Machine-learning estimates for materials that may not exist.

[ML-r2SCAN meta-GGA] tetragonal LuOTc (space group No. 129): Poisson ratio = 0.28
[ML-r2SCAN meta-GGA] tetragonal Au₄LaSc₅ (space group No. 123): Poisson ratio = 0.31
[ML-r2SCAN+rVV10] ZnBeTe2 (space group P-4m2): Poisson ratio = 0.26
[ML-r2SCAN+U] tetragonal Cl₂F₅K₃Mn₂ (space group No. 139): Poisson ratio = 0.29
[ML-r2SCAN+rVV10] Fr2GeP2 (space group C2): Poisson ratio = 0.32
[ML-r2SCAN meta-GGA] tetragonal AuZnZr₄ (space group No. 123): Poisson ratio = 0.33
[ML-r2SCAN meta-GGA] Sc2InTe4 (space group Cmcm): Poisson ratio = 0.29
[ML-r2SCAN+rVV10] monoclinic Sb₂Sc₂Ti (space group No. 12): Poisson ratio = 0.26
[ML-r2SCAN meta-GGA] rhombohedral C₈NbW₃Y₃ (space group No. 166): Poisson ratio = 0.22
[ML-r2SCAN meta-GGA] monoclinic Al₃Ir₂₅MnSi₇Y₇ (space group No. 3): Poisson ratio = 0.30
[ML-r2SCAN meta-GGA] hexagonal AgAl₆In (space group No. 187): Poisson ratio = 0.37
[ML-r2SCAN meta-GGA] Ba7Al(BTe3)6 (space group P-3): Poisson ratio = 0.29